Estimates for ideal, clean interfaces

Nb$_{3}$Te(111) (Pm$\bar{3}$n) deposited on CoSi$_{2}$(111) (Fm$\bar{3}$m) by surrogate r2SCAN+rVV10 → work of separation per unit area 3.8 J m-2
PtGe(101) (Pnma) deposited on LiPb(11$\bar{2}$0) (R$\bar{3}$m) by surrogate r2SCAN+rVV10 → work of separation per unit area 1.67 J m-2
CrO$_{2}$(101) (P4$_{2}$/mnm) deposited on AlB$_{2}$(0001) (P6/mmm) by surrogate r2SCAN+rVV10 → work of separation per unit area 3.46 J m-2
W(111) (Pm$\bar{3}$n) deposited on CrSb(0001) (P6$_{3}$/mmc) by surrogate r2SCAN+rVV10 → work of separation per unit area 4.29 J m-2
P63/mmc Hf2S(0001) on C2/m MnPS3(001) by surrogate r2SCAN+rVV10 (remark: this method failed a lab check: work of separation) → work of separation per unit area 3.07 J m-2
NiGe(011) (Pnma) deposited on Pd$_{2}$Si(10$\bar{1}$0) (P$\bar{6}$2m) by surrogate r2SCAN+rVV10 → work of separation per unit area 2.65 J m-2
Ta$_{4}$AlC$_{3}$(0001) (P6$_{3}$/mmc) deposited on NdRhO$_{3}$(100) (Pnma) by surrogate r2SCAN+rVV10 (remark: this method failed a lab check: work of separation) → work of separation per unit area 5.06 J m-2
Pt3Sn(111) on Al-ended AlB2(0001) (aluminium diboride structure) by surrogate r2SCAN+rVV10 (remark: this method has passed no lab check, and failed one on pairs that react) → interface separation energy 3.89 J m-2
HfGe$_{2}$(010) (Cmcm) deposited on NaTlO$_{2}$(10$\bar{1}$4) (R$\bar{3}$m) by surrogate r2SCAN+rVV10 (remark: this method failed a lab check: work of separation) → work of separation per unit area 3.03 J m-2
Co$_{2}$FeSi(110) (Fm$\bar{3}$m) deposited on CdS(110) (F$\bar{4}$3m) by surrogate r2SCAN+rVV10 (remark: this method failed a lab check: work of separation) → work of separation per unit area 1.7 J m-2
TiAlN$_{2}$(001) (P4/mmm) [rock salt (100)] deposited on PtTe(0001) (R$\bar{3}$m) by surrogate r2SCAN+rVV10 → work of separation per unit area 1.48 J m-2
Mo$_{2}$N(101) (anti-anatase type) covered by Pt(001) by surrogate r2SCAN+rVV10 (remark: this method has passed no lab check, and failed one on pairs that react) → interface separation energy 4.01 J m-2
Cs(110) (Im$\bar{3}$m) deposited on ZrAl$_{3}$(101) (I4/mmm) by surrogate r2SCAN+rVV10 → work of separation per unit area 0.78 J m-2
Pm-3m KNiF3(100) on C2/m Al2O3(100) by surrogate r2SCAN+rVV10 → work of separation per unit area 1.57 J m-2
Ru$_{2}$Si(001) (Pnma) deposited on C(0001) (P6$_{3}$/mmc) by surrogate r2SCAN+rVV10 → work of separation per unit area 0.51 J m-2
F-43m CdS(100) on Pnma CaZrO3(010) by surrogate r2SCAN+rVV10 → work of separation per unit area 1.18 J m-2
Ti$_{5}$Al$_{2}$C$_{3}$(0001) (R$\bar{3}$m) deposited on TaSi$_{2}$(0001) (P6$_{4}$22) by surrogate r2SCAN+rVV10 → work of separation per unit area 4.65 J m-2
TiO(201) (C2/m) deposited on Mo$_{2}$N(001) (I4$_{1}$/amd) by surrogate r2SCAN+rVV10 → work of separation per unit area 3.19 J m-2
Zr-terminated SrZrO$_{3}$(010) (orthorhombic perovskite type) covered by Ca(111) by surrogate r2SCAN+rVV10 (remark: this method failed a lab check: a work of adhesion's change between two substrates) → interface separation energy 1.2 J m-2
Cmcm Pd3S(110) on P-3m1 Sm2O2S(01-11) by surrogate r2SCAN+rVV10 (remark: this method failed a lab check: work of separation) → work of separation per unit area 1.23 J m-2
NbRu(111) (P4/mmm) deposited on TaC(100) (Fm$\bar{3}$m) by surrogate r2SCAN+rVV10 → work of separation per unit area 3.41 J m-2